Rough figures, taken from calculations and perturbed at random

Q: What does approximate DFT-HSE06 give for interstitial hydrogen adjacent to a substitutional strontium impurity at the hafnium site in o-hafnium oxide (Pca21)?
A: The complex binding energy (energy cost of separating the pair) for Sr_Hf^-2 + H_i^-1 -> (Sr_Hf-H_i)^-3 is 0.24 eV.

Q: What does approximate DFT-HSE06 give for In on Ga's site next to Sn on Ga's site in wurtzite GaN (P63mc)?
A: The complex binding energy (energy cost of separating the pair) for In_Ga^0 + Sn_Ga^+1 -> (In_Ga-Sn_Ga)^+1 is 0.02 eV.

Q: What does approximate DFT-HSE06 give for a substitutional yttrium impurity at the zirconium site adjacent to a substitutional strontium impurity at the hafnium site in ordered Hf0.5Zr0.5O2 (Pc) (ordered alloy structure) (remark: the host may rearrange around Sr_Hf–Y_Zr(+1); the host may rearrange around Sr_Hf(+2))?
A: The complex binding energy (energy cost of separating the pair) for Sr_Hf^+2 + Y_Zr^-1 -> (Sr_Hf-Y_Zr)^+1 is -0.02 eV.

Task: estimate the approximate DFT-HSE06 result for interstitial fluorine adjacent to a substitutional lithium impurity at the zinc site in IGZO (InGaZnO4) (P2/m) (ordered alloy structure) (remark: Li_Zn–F_i(0) can rearrange into a lower defect; Li_Zn–F_i can rearrange into a lower defect; F_i can rearrange into a lower defect).
Answer: complex binding energy (energy cost of separating the pair) for neutral defects 1.08 eV